Estimates, from a fitted model

Columns: ML-estimated high-frequency dielectric constant; ML-estimated fundamental gap [eV]; ML-estimated average volume per atom [Å³ per atom]
Na1.6K0.4Ti2Si4O13: 3.11, 3.92, 11.88
PHo4ClO8: 3.46, 5.67, 13.83
LuTaS4: 7.5, 1.81, 21.9
P2SO2: 3.72, 4.06, 18.90
Al2CaO7Sc2: 3.58, 5.83, 11.03
NCl3: 3.45, 3.74, 25.0
NaBr3F10: 2.63, 3.58, 16.01
As0.01Se0.99: 9.0, 1.90, 27.6